Estimates, from a fitted model

# ML-estimated band-gap energy [eV]; ML-estimated total thermal conductivity [W/(m K)]; ML-estimated shear modulus [GPa]
Sn2I3SbO2: 1.74 0.79 11.7
In<sub>1.94</sub>Sn<sub>0.06</sub>O<sub>3</sub> [Ia-3]: 3.43 9.1 64
CN<sub>0.97</sub>O<sub>0.03</sub>: 4.21 183 190
H<sub>4</sub>AuB<sub>2</sub>S<sub>2</sub>N<sub>3</sub>: 2.66 2.86 10.2
TlCuZrTe<sub>3</sub>: 0.31 0.79 17.9
Tl<sub>2</sub>Zn<sub>3</sub>Te<sub>4</sub>: 1.39 0.75 15.2
K<sub>2</sub>Cd<sub>3</sub>GeAs<sub>4</sub>: 0.83 1.34 18.2
Li<sub>2</sub>Cr<sub>3</sub>Sb<sub>3</sub>S<sub>10</sub>: 1.01 1.04 26.7
Bi<sub>4</sub>Cu<sub>2</sub>Te<sub>7</sub>: 0.24 1.04 17.1
FeAs<sub>2</sub>S: 0.34 7.8 81
Cl6H6MnO20: 4.09 1.82 8.9
Cd<sub>3.8</sub>Zn<sub>0.2</sub>GeSe<sub>6</sub>Co<sub>0.005</sub>: 1.79 1.28 16.4
Zn<sub>2</sub>GeSe<sub>4</sub>: 2.11 2.66 24.8
Cu<sub>2</sub>HgF<sub>4</sub>: 2.58 0.98 12.6
Cs2GdI6Rb: 3.44 0.53 5.5
SrCoSeO: 1.49 2.47 28.8
Ga<sub>0.49</sub>Sb<sub>1.51</sub>Te<sub>0.15</sub>: 0.57 1.56 24.3
Mn<sub>4</sub>Sb<sub>2</sub>Cl<sub>3</sub>: 1.96 2.02 17.1
C<sub>12</sub>I<sub>10</sub>O: 1.51 1.70 5.4
RuS<sub>1.748</sub>N<sub>0.152</sub>: 1.27 9.3 104
Cd2GaAgTe4: 1.17 1.37 15.7
K<sub>4</sub>Si<sub>3</sub>BiAg<sub>9</sub>S<sub>12</sub>: 2.22 0.292 13.4
BiClTe<sub>0.8</sub>O<sub>0.2</sub>: 0.81 0.59 12.2
Cu<sub>1.95</sub>ZnGe<sub>0.37</sub>Si<sub>0.16</sub>Sn<sub>0.48</sub>Se<sub>4</sub> [Pmn2<sub>1</sub>]: 1.30 1.83 26.2